Estimates, from a fitted model

Columns: ML-estimated Debye temperature [K]; ML-estimated Young's modulus [GPa]; ML-estimated total thermal conductivity [W/m·K]
CeCu2Si1.03Ge0.97 329 158 14.3
Li<sub>1.0692</sub>Na<sub>0.0108</sub>Ge 352 58 1.70
BiTe<sub>3</sub> 151 41.8 5.6
HgAgCdPrS<sub>4</sub> 202 55 0.62
YInGa<sub>2</sub> 239 78 42.7
Li<sub>0.3</sub>Na<sub>0.7</sub>AsSe<sub>2</sub> 192 30.2 0.81
Bi<sub>2</sub>PtEu 146 62 10.0
DyNb<sub>6</sub>Si<sub>4</sub>Ni<sub>4</sub>Au<sub>4</sub> 314 213 5.6
Sm<sub>3</sub>Pt<sub>5</sub>S 233 155 10.8
Pb<sub>16</sub>Pt<sub>3</sub>Tm<sub>9</sub> 158 71 9.0
Al<sub>2</sub>ScGe<sub>2</sub> 361 107 35.0
SrFe2Sb2 213 64 2.16
PdTl<sub>12</sub>Ce<sub>2</sub> 129 46.1 16.3
ZrCu<sub>0.05</sub>Te<sub>2.4</sub>S<sub>0.6</sub> 193 50 5.8
HoZnS 309 116 17.4
MnGe<sub>0.3</sub>Si<sub>0.7</sub> 575 236 6.1